These calculated values have been blurred a little, so none is exact.

The table lists the approximate HSE pairing energy (neutral defects, positive = bound) for the B-H pair (B_C–Hᵢ) in 3C-silicon carbide (F4̄3m) as 2.95 eV.
[approximate HSE] The pairing energy (neutral defects, positive = bound) for the Y-H pair (Y_Sn–Hᵢ) in tetragonal tin monoxide is about 1.77 eV.
Checked the approximate HSE pairing energy (neutral defects, positive = bound) for the Mg-vacancy pair (Mg_Cu–V_O) in cubic Cu₂O (cuprous oxide) (Pn3̄m) (remark: Mg_Cu–v_O(0) has rearranged away from the named sites) and got 0.44 eV.
At the approximate HSE level, the pairing energy (neutral defects, positive = bound) for the Sc-H pair (Sc_Hf–Hᵢ) in baddeleyite-type hafnium oxide is about 5.5 eV.
The pairing energy (neutral defects, positive = bound) that approximate HSE assigns to B on Si's site next to P on Si's site in β-Si3N4 (P63/m) is 4.6 eV.
The approximate HSE functional places the pairing energy (neutral defects, positive = bound) for the Al-O pair (Al_Ga–Oᵢ) in monoclinic InGaZnO₄ (IGZO) (P2/m, an ordered alloy) at 0.4 eV.
Entry for the vacancy-H pair (V_N–Hᵢ) in AlN (aluminum nitride): approximate HSE pairing energy (neutral defects, positive = bound) = 3.00 eV.
Result for the Ga-Ga pair (Ga_Sb–Ga_Sb) in GaSb (gallium antimonide) (remark: Ga_Sb(0) may not be converged), approximate HSE level, pairing energy (neutral defects, positive = bound): -0.11 eV.
